trigonal Ni6Al2O9 (No. 162) was studied in ML-r2SCAN+U, where its rigidity modulus equals 114 GPa.
triclinic LiFe6AgTe5S5 (No. 2) was studied in ML-r2SCAN and r2SCAN+rVV10, where its electronic dielectric constant equals 12.
Within ML-DFT (r2SCAN), a-Al2O3 covered by Mg3Al (remark: a learned potential made the glass) is found to have a rigid work of separation of 1.6 J/m^2.
rhombohedral InGa25N4 (No. 166) was studied in ML-DFT (r2SCAN), where its formation energy from the elements equals -0.1 eV per atom.
Within ML-r2SCAN+rVV10, rhombohedral BiYTe2S (No. 160) (remark: without LO-TO splitting) is found to have a highest-frequency Γ mode without LO–TO splitting of 240 1/cm.
Pt on Sn's site in Mg2Sn2As3P (C2) was studied in ML-hybrid DFT (HSE06) (remark: further charges may be stable), where its transition level ε(0/−) measured from the VBM equals 1.0 eV.
a PtTe2/4H-SiC(0001) stack was studied in ML-r2SCAN with HSE06 band edges (remark: this method failed a lab check), where its electron barrier height equals 0.9 eV.
Within ML-r2SCAN+rVV10, Cmcm SnSe(010) on C2/c Ba2ZnO3(001) (remark: this method failed a lab check) is found to have a work of separation of 0.7 J/m^2.